Estimated by a model fitted to DFT

At the ML-r2SCAN+rVV10 level, cubic HfRu(100) on trigonal Er₂O₂Se(0001) (remark: this method failed a lab check: work of separation) shows an ideal work of separation (W_sep) of 2.59 J m⁻².